These calculated values have been blurred a little, so none is exact.

Using approximate HSE06, we find that the charge-state transition level (+1/0) referenced to the VBM for the B_Si-Feᵢ associate in Si is 0.3 eV.
Note that the approximate r²SCAN charge-state transition level (0/-2) referenced to the VBM for N on O's site next to interstitial H in MgO (Fm-3m) is 5.6 eV.
Modelling the C_O-Y_Zr associate in m-ZrO₂ (remark: C_O–Y_Zr(+5) may not be converged) with approximate PBE0, one finds that the charge-state transition level (+5/+3) referenced to the VBM is about 2.78 eV.
In the approximate r²SCAN description of N on O's site next to interstitial Cu in monoclinic HfO2 (P21/c), the charge-state transition level (+1/0) referenced to the VBM is about 1.75 eV.
This section concerns the N_O-Ti_Hf associate in HfZrO₄ (Pc, No. 7, an ordered alloy), whose charge-state transition level (-2/-3) referenced to the VBM in approximate r²SCAN is about 4.37 eV.
The predicted charge-state transition level (+2/+1) referenced to the VBM for the Si_In-Vac_In associate in bixbyite In₂O₃ (Ia3̄, No. 206) (remark: the host may rearrange around Si_In–v_In(+2); the host may rearrange around Si_In–v_In(+1)), using approximate r²SCAN, is about 0.12 eV.
For the charge-state transition level (+1/0) referenced to the VBM for the As_B-Si_B associate in c-BAs, the approximate HSE06 value is 1.33 eV.
Approximate r²SCAN puts the charge-state transition level (+2/+1) referenced to the VBM for Ca on Al's site next to Ge on Al's site in wurtzite AlN (P63mc) at -0.3 eV.
The table lists the approximate HSE06 charge-state transition level (+2/0) referenced to the VBM for the Cl_Se-In_Zn associate in ZnSe as 0.93 eV.
For Vac_N in GaN, the charge-state transition level (+3/+1) referenced to the VBM expected from approximate HSE06 is about 0.66 eV.
Going by approximate PBE0, the charge-state transition level (+2/+1) referenced to the VBM for the Ga_Al-Cuᵢ associate in sapphire (Al₂O₃) should be 3.86 eV.
The approximate r²SCAN number for the charge-state transition level (+1/0) referenced to the VBM of the P_S-Vac_Mo associate in 2H-MoS₂ (P6₃/mmc, No. 194) (remark: P_S–v_Mo(+1) can rearrange into a lower defect; P_S–v_Mo(0) can rearrange into a lower defect; P_S–v_Mo can rearrange into a lower defect; at or just beyond a band edge in HSE06) is -1.2 eV.
Applied to the N_C-Si_C associate in diamond (C), approximate HSE06 gives the charge-state transition level (+1/0) referenced to the VBM as 3.0 eV.
Result for the Li_Zn-S_O associate in ZnO (remark: Li_Zn–S_O(+5) can rearrange into a lower defect; Li_Zn–S_O(+5) may not be converged; Li_Zn–S_O(+3) has rearranged away from the named sites; Li_Zn–S_O(+3) may not be converged), approximate HSE06 level, charge-state transition level (+5/+3) referenced to the VBM: 0.0 eV.
Turning to the Vac_Ga-Vac_O associate in InGaZnO₄ (P2/m, No. 10, an ordered alloy), the approximate HSE06 charge-state transition level (0/-1) referenced to the VBM amounts to 0.9 eV.
